Estimates for ideal, clean interfaces

With estimated r2SCAN+rVV10, we obtain for tetragonal Ni2B(211) on a cubic MgAu(111) substrate a work of separation W_sep of 2.6 J m⁻². Calculations on cubic NiAl(110) on a tetragonal MnIr(110) substrate with estimated r2SCAN+rVV10 yield a work of separation W_sep of 4.15 J m⁻². Calculations on cubic CoGa(110) on an oP10-CrB4(100) substrate with estimated r2SCAN+rVV10 yield a work of separation W_sep of 3.84 J m⁻². Calculations on cubic TiIr3(110) on a monoclinic Ir4Si5(001) substrate with estimated r2SCAN+rVV10 yield a work of separation W_sep of 5.23 J m⁻². Calculations on tetragonal Ti5Te4(100) on an orthorhombic Sr2SnS4(010) substrate with estimated r2SCAN+rVV10 (remark: this method failed a lab check: work of separation) yield a work of separation W_sep of 0.65 J m⁻². With estimated r2SCAN+rVV10, we obtain for hexagonal Co(10-10) on a cubic YPt3(100) substrate a work of separation W_sep of 3.51 J m⁻². Calculations on tetragonal MoSi2(110) on a WC-type ZrTe(10-10) substrate with estimated r2SCAN+rVV10 yield a work of separation W_sep of 1.11 J m⁻². With estimated r2SCAN+rVV10, we obtain for rhombohedral MoB2(10-14) on a L12 ThRh3(111) substrate a work of separation W_sep of 3.83 J m⁻². With estimated r2SCAN+rVV10, we obtain for body-centered cubic Mo(110) on a cubic MgS(100) substrate (remark: this method failed a lab check: work of separation) a work of separation W_sep of 1.53 J m⁻². Calculations on Fm-3m NdSe(100) on Pnma CaSc2O4(001) with estimated r2SCAN+rVV10 (remark: this method failed a lab check: work of separation) yield a work of separation W_sep of 1.1 J m⁻². With estimated r2SCAN+rVV10, we obtain for hexagonal TiB2(0001) on a fcc Cu(110) substrate a work of separation W_sep of 4.28 J m⁻². Calculations on R-3m KHoS2(10-14) on P-4m2 CdZnTe2(112) [zincblende (110)] with estimated r2SCAN+rVV10 yield a work of separation W_sep of 0.44 J m⁻². With estimated r2SCAN+rVV10, we obtain for tetragonal Hf3Si2(111) on an orthorhombic SrSn(001) substrate a work of separation W_sep of 1.73 J m⁻². Calculations on a Sn(100) coating on LiCl(001) with estimated r2SCAN+rVV10 (remark: this method failed a lab check: a work of adhesion's change between two substrates) yield a work of separation W_sep of 0.28 J m⁻². With estimated r2SCAN+rVV10, we obtain for an Os(0001) coating on baddeleyite-type HfO2(001) (remark: this method failed a lab check: a work of adhesion's change between two substrates) a work of separation W_sep of 1.57 J m⁻². Calculations on anosovite-type Ta3N5(110) on a tetragonal ZnGeP2(100) substrate with estimated r2SCAN+rVV10 yield a work of separation W_sep of 1.11 J m⁻². With estimated r2SCAN+rVV10, we obtain for Pm-3m ErMg(110) on I41/amd WB(001) a work of separation W_sep of 3.47 J m⁻². Calculations on hexagonal TiB2(10-12) on a cubic CdS(110) substrate with estimated r2SCAN+rVV10 (remark: this method failed a lab check: work of separation) yield a work of separation W_sep of 1.97 J m⁻². With estimated r2SCAN+rVV10, we obtain for Im-3m Nb(110) on Pnma LaYO3(100) (remark: this method failed a lab check: work of separation) a work of separation W_sep of 1.91 J m⁻². With estimated r2SCAN+rVV10, we obtain for a Ru(0001) coating on 4H-type SiC(10−10) (remark: this method failed its lab check) a work of separation W_sep of 3.6 J m⁻². With estimated r2SCAN+rVV10, we obtain for t-HfO2(001) on a cubic SrF2(111) substrate a work of separation W_sep of 1.43 J m⁻². With estimated r2SCAN+rVV10, we obtain for pyrochlore Bi2Ir2O7(100) on a cubic NiAl(110) substrate a work of separation W_sep of 1.7 J m⁻². With estimated r2SCAN+rVV10, we obtain for B2 SmRh(100) on a tetragonal CuAl2(110) substrate a work of separation W_sep of 4.2 J m⁻². Calculations on hexagonal ZnO(10-10) on a monoclinic Lu2WO6(001) substrate with estimated r2SCAN+rVV10 yield a work of separation W_sep of 2.15 J m⁻².